Estimates, from a fitted model

Columns: ML-estimated volume per atom [Å³]; ML-estimated energy of formation [eV/atom]; ML-estimated thermal conductivity [W/(m K)]; ML-estimated θ_D [kelvins]; ML-estimated Young's modulus [gigapascals]
Li2Cd3V2O9: 12.6, -2.07, 2.7, 369, 88
TbH2O3: 9.5, -2.28, 3.0, 403, 106
NaGaP2O7: 11.2, -2.49, 3.2, 554, 125
Co2AuN2F: 12.0, -0.27, 9, 301, 129
YRe3Ru14I2O14: 13.0, -0.92, 3.7, 335, 166
triclinic Te2H4C6SN0.9Cl5O0.1 [P-1]: 18.1, -0.08, 1.5, 169, 12.5
Ba3Na8P5: 26, -0.77, 1.8, 298, 52
Ca2MgAs10H32O44: 10.6, -1.40, 1.8, 375, 46.7